Surrogate-model predictions (not calculations):

| compound | space group | method | result |
|---|---|---|---|
| cubic Sr$_3$PbSe$_4$ | #221 | ML-r²SCAN and r²SCAN+rVV10 | high-frequency dielectric constant 7.34 |
| RhAuC2SeS | P21/c | ML-r²SCAN | high-frequency dielectric constant 9.6 |
| MgNi3O6 | Cmmm | ML-r²SCAN | high-frequency dielectric constant 10.2 |
| orthorhombic Tm(SO$_3$)Cl | #62 | ML-r²SCAN | high-frequency dielectric constant 2.95 |
| orthorhombic SrSi$_2$O$_5$ | #64 | ML-r²SCAN | ε$_{elec}$ from r2SCAN 3.14 |
| triclinic CaMgP$_2$O$_7$ | #2 | ML-r²SCAN | high-frequency dielectric constant 2.69 |
| tetragonal In$_4$GeSb$_2$Te | #82 | ML-r²SCAN | high-frequency dielectric constant 15.3 |
| monoclinic Na$_2$Si$_3$O$_7$ | #15 | ML-HSE06 | high-frequency dielectric constant 2.37 |
| monoclinic CrAt$_2$ | #12 | ML-HSE06 | high-frequency dielectric constant 5.76 |
| In6SnTe10 | C2 | ML-HSE06 | high-frequency dielectric constant 8.8 |
| BaLuCuFeO5 | P4mm | ML-PBEsol+U, on the structure from r²SCAN+U | high-frequency dielectric constant 6.66 |
| monoclinic BaZrN$_3$ | #12 | ML-r²SCAN and HSE06 | high-frequency dielectric constant 6.81 |
| tetragonal Ca$_2$As$_2$O$_7$ | #92 | ML-HSE06 | high-frequency dielectric constant 2.86 |
| orthorhombic BeMn$_2$F$_6$ | #68 | ML-HSE06 | high-frequency dielectric constant 2.12 |
| Sr2Li2ZrGeO7 | I-43m | ML-HSE06 | high-frequency dielectric constant 3.33 |
| trigonal Sb$_2$Cd$_3$O$_6$ | #147 | ML-r²SCAN | ε$_{elec}$ from r2SCAN 4.49 |